These calculated values have been blurred a little, so none is exact.

With approximate HSE, the (+1/−1) defect level below the bottom of the conduction band for a hydrogen–aluminum defect pair (H_{i}–Al_{Sc}) in C-type Sc2O3 (remark: Al_Sc–H_i(-1) is lower with its parts further apart) is 1.60 eV.
Property: (+1/0) defect level below the bottom of the conduction band; system: a vacancy–calcium defect pair (Vac_{Y}–Ca_{Y}) in bixbyite Y2O3 (remark: the host may rearrange around Ca_Y–v_Y(+1); the host may rearrange around Ca_Y–v_Y(0)); approximate HSE value: about 4.86 eV.
For O on N's site next to a vacancy of N in wurtzite GaN (P63mc), the (+2/+1) defect level below the bottom of the conduction band expected from approximate HSE is about 0.7 eV.
Note on a hydrogen–boron defect pair (H_{i}–B_{Be}) in wurtzite BeO (No. 186): (0/−2) defect level below the bottom of the conduction band with approximate HSE is 2.2 eV.
Here the (+4/+3) defect level below the bottom of the conduction band for a nitrogen–aluminum defect pair (N_{O}–Al_{Hf}) in monoclinic HfO2 (remark: Al_Hf–N_O(+4) has rearranged away from the named sites) is given by approximate HSE as about 4.52 eV.
We report the approximate HSE (0/−1) defect level below the bottom of the conduction band for a nitrogen–carbon defect pair (N_{O}–C_{O}) in o-HfO2 (No. 29) as about 2.14 eV.
If approximate HSE is used for a vacancy–indium defect pair (Vac_{Te}–In_{Cd}) in zincblende CdTe (No. 216), the resulting (+3/+1) defect level below the bottom of the conduction band is 1.58 eV.
Turning to a hafnium–hafnium defect pair (Hf_{Si}–Hf_{Si}) in alpha-quartz SiO2, the approximate HSE (0/−1) defect level below the bottom of the conduction band amounts to 0.7 eV.
Based on approximate HSE, the (+2/0) defect level below the bottom of the conduction band for an yttrium–yttrium defect pair (Y_{Ca}–Y_{Ca}) in fluorite CaF2 (remark: the host may rearrange around Y_Ca–Y_Ca(0)) is estimated at 1.2 eV.
For a vacancy–yttrium defect pair (Vac_{O}–Y_{Zr}) in m-ZrO2 (remark: at or just beyond a band edge in HSE06), the (−1/−2) defect level below the bottom of the conduction band at the approximate PBE0 level of theory is about 0.52 eV.
The approximate HSE value of the (+3/+1) defect level below the bottom of the conduction band for a vacancy–nitrogen defect pair (Vac_{P}–N_{P}) in zincblende GaP (remark: N_P–v_P can rearrange into a lower defect) is 1.9 eV.
Note that the approximate HSE (+1/0) defect level below the bottom of the conduction band for a vacancy–aluminum defect pair (Vac_{O}–Al_{Y}) in cubic Y2O3 is about 1.34 eV.
With the approximate HSE functional, the (+5/+3) defect level below the bottom of the conduction band for N on O's site next to Ta on Hf's site in monoclinic HfO2 (P21/c) (remark: the host may rearrange around N_O–Ta_Hf(+5)) works out to 4.7 eV.
We report the approximate HSE (+1/0) defect level below the bottom of the conduction band for Na on Ca's site in CaF2 (Fm-3m) as 8.9 eV.
With exchange and correlation described by approximate HSE, the (+2/+1) defect level below the bottom of the conduction band for a vacancy of Hf next to interstitial H in HfZrO4 (Pc, an ordered alloy) (remark: the host may rearrange around v_Hf–H_i(+2); a lower state of v_Hf–H_i(+2) may be missing; the host may rearrange around v_Hf–H_i(+1)) is 4.72 eV.
Our approximate HSE estimate of the (+3/+2) defect level below the bottom of the conduction band for Mn on Ga's site next to interstitial Be in wurtzite GaN (P63mc) is 3.59 eV.
